Surrogate-model predictions for materials that may not exist (not calculations)

La4Ca3Sn (I4/mmm)
functional: ML-r2SCAN meta-GGA
density of states at the Fermi level: 1.00 per eV per atom